# A fitted model's guesses (not calculations)

With ML-r²SCAN+rVV10, we obtain for the (101) facet of Hg5Cd12SnSe6S12 [No. 8] a surface energy of 0.41 J/m2.

With ML-r2SCAN meta-GGA, we obtain for the (130) facet of Zr3Ga11 [No. 71] a surface energy of 0.93 J/m2.